ML-r2SCAN with HSE06's shift gives melt-quenched amorphous Te-Al-O (cation ratio Te:Al = 82:18) (remark: a learned potential made the glass; this method failed a lab check) a real part of the refractive index at 633 nm of 2.080.